Estimates, from a fitted model

Columns: ML-estimated direct band gap [eV]; ML-estimated highest phonon frequency [cm-1]; ML-estimated volume per atom [Å³]; ML-estimated energy gap [eV]; ML-estimated bulk modulus [GPa]
NbZn2BiO6 = 3.6, 826, 12.92, 2.77, 99
CsMgAsS4 = 3.1, 465, 28.3, 2.71, 18.2
AsIrP (F-43m) = 1.5, 475, 16.13, 1.02, 193
Na2PtN2 (P-3m1) = 1.8, 788, 13.90, 1.05, 64
AlH9N3Cl3 = 6.8, 2985, 11.83, 6.42, 17.2
Ga0.0046Ge0.945Si0.0414Tl0.009 = 0.79, 369, 22.8, 0.66, 72
Br12Cs2K2PtSn = 2.5, 246, 34.1, 2.01, 11.2
GeS0.1Se0.9 (Pnma) = 1.2, 272, 22.7, 1.22, 36.4